Estimates for ideal, clean interfaces

Formula & Theory & Remark & Ideal work of separation (W$_{sep}$) [J/m2] \\
\hline
IrSi(101)/MnO$_{2}$(110) interface & ML-r2SCAN+rVV10 & this method failed a lab check: work of separation & 2.1 \\